Estimates, from a fitted model

# ML-estimated formation enthalpy [eV/atom]; ML-estimated rigidity modulus [gigapascals]
Ce2Si17 | -0.22 59
H6MgO7Se | -1.3 20
LaSe4Ta | -1.4 23
Ge2Mn3Se2Te3 | -0.45 18
F6LiRbTi | -3.4 19
Au5Si4 | -0.03 32
BiF4Na | -2.6 25
GdO3Yb (space group P63cm) | -3.8 66
K2NaNdCl6 (space group Fm-3m) | -2.4 10
Mg0.93Cs0.07O | -3.0 100
CrRhV4Zr | -0.22 65
Ti0.9V0.1H1.5 | -0.47 58
ordered Rb0.4Li1.6Se | -1.4 18
AlO | -2.8 66
CGd2O4 | -3.1 43
ClO | -0.15 4.2
CaAs0.6Sb0.4O5.5H4 | -1.7 24
Bi2P9SrTc3 | -0.45 71
Lu2Se3 | -2.0 29
Au2Rb2Te3 (space group C2/c) | -0.59 8
CsI19Rb6Sn3 | -1.1 4.7
Ag8PbSe6 | -0.19 13
Be2Cl7Sc | -2.0 8.0
CNa4O5 | -1.7 23
Br4ClEr | -1.6 5.8
FePbS2 | -0.53 20
Ce2S7Sn2 | -1.4 27
Br4Cl2HgMg2 | -1.5 10
DyCo2Si | -0.62 71
CINaO | -1.1 6.4
Ag2Mn3Te4 | -0.36 13
Rh7Sm2 | -0.47 58